Rough figures, taken from calculations and perturbed at random

Within approximate HSE, B on Si's site next to interstitial O in 4H-SiC (P63mc) (remark: B_Si–O_i(+1) can rearrange into a lower defect; B_Si–O_i can rearrange into a lower defect) is found to have a pairing energy for (B(Si)–O(i))^{•} from B(Si)^{×} + O(i)^{•} (positive = bound) of 2.48 eV.
Within approximate HSE, a N–Mo defect pair (N(O)–Mo(In)) in bixbyite indium oxide (remark: the host may rearrange around Mo_In–N_O(+4)) is found to have a pairing energy for (Mo(In)–N(O))^{••••} from Mo(In)^{•••} + N(O)^{•} (positive = bound) of 0.25 eV.
Within approximate HSE, S on O's site next to Sn on Ga's site in β-Ga2O3 (C2/m) (remark: S_O–Sn_Ga(+5) may not be converged; S_O(+4) may not be converged; the host may rearrange around S_O(+4)) is found to have a pairing energy for (S(O)–Sn(Ga))^{•••••} from S(O)^{••••} + Sn(Ga)^{•} (positive = bound) of -2.04 eV.
Within approximate HSE, Si on Hf's site next to Sr on Hf's site in HfO2 (Pca21) (remark: the host may rearrange around Si_Hf–Sr_Hf(0)) is found to have a pairing energy for neutral pair from neutral constituents (positive = bound) of 1.77 eV.
Within approximate HSE, C on O's site next to N on O's site in HfZrO4 (Pc) (an ordered alloy) (remark: a level of C_O–N_O may be missing) is found to have a pairing energy for (C(O)–N(O))^{×} from C(O)^{•} + N(O)′ (positive = bound) of 2 eV.
Cl on O's site next to Mg on Al's site in alpha-Al2O3 (R-3c) was studied in approximate HSE, where its pairing energy for EF at the VBM (positive = bound) equals 0.72 eV.
A vacancy–Cl defect pair (V(Se)–Cl(Se)) in 2H-tungsten diselenide (P6_3/mmc, #194) was studied in approximate HSE, where its pairing energy for (Cl(Se)–V(Se))′ from Cl(Se)^{×} + V(Se)′ (positive = bound) equals 0.53 eV.
Within approximate HSE, As on Si's site next to As on Si's site in zinc-blende SiGe (F-43m) (an ordered alloy) (remark: As_Si–As_Si(+2) can rearrange into a lower defect; As_Si–As_Si can rearrange into a lower defect) is found to have a pairing energy for (As(Si)–As(Si))^{••} from As(Si)^{•} + As(Si)^{•} (positive = bound) of -0.26 eV.
Within approximate HSE, Mg on Zn's site next to interstitial F in InGaZnO4 (P2/m) (an ordered alloy) (remark: Mg_Zn–F_i can rearrange into a lower defect; F_i can rearrange into a lower defect) is found to have a pairing energy for (Mg(Zn)–F(i))^{••} from Mg(Zn)^{×} + F(i)^{••} (positive = bound) of 0.35 eV.
A Li–As defect pair (Li(Ga)–As(N)) in α-gallium nitride was studied in approximate HSE (remark: As_N–Li_Ga(+4) can rearrange into a lower defect; As_N–Li_Ga(+4) may not be converged; As_N–Li_Ga can rearrange into a lower defect; a lower state of As_N–Li_Ga(+4) may be missing), where its pairing energy for EF at the VBM (positive = bound) equals 4.23 eV.
Mg on C's site next to N on C's site in C (Fd-3m) was studied in approximate HSE, where its pairing energy for EF at the VBM (positive = bound) equals 2.2 eV.
A Ti–Hf defect pair (Ti(Al)–Hf(Al)) in wurtzite aluminum nitride was studied in approximate HSE, where its pairing energy for (Hf(Al)–Ti(Al))^{×} from Hf(Al)^{×} + Ti(Al)^{×} (positive = bound) equals 1.34 eV.
Within approximate HSE, a Te–Te defect pair (Te(Si)–Te(Si)) in c-silicon is found to have a pairing energy for (Te(Si)–Te(Si))^{•} from Te(Si)^{×} + Te(Si)^{•} (positive = bound) of 1.54 eV.
A N–Ga defect pair (N(O)–Ga(Ge)) in tetragonal germanium dioxide was studied in approximate HSE (remark: Ga_Ge–N_O(+4) may not be converged; N_O(+5) can rearrange into a lower defect; N_O(+5) may not be converged; the host may rearrange around N_O(+5)), where its pairing energy for EF at the VBM (positive = bound) equals 3.11 eV.
B on Si's site next to P on Si's site in HfSiO4 (I41/amd) was studied in approximate HSE (remark: some electrons of B_Si–P_Si(-4) may be the host's own; B_Si–P_Si(-4) may not be converged; some electrons of P_Si(-3) may be the host's own), where its pairing energy for (B(Si)–P(Si))′′′′ from B(Si)′ + P(Si)′′′ (positive = bound) equals -1.04 eV.
In on Zn's site next to interstitial H in zinc-blende ZnSe (F-43m) was studied in approximate HSE, where its pairing energy for EF at the CBM (positive = bound) equals 0.97 eV.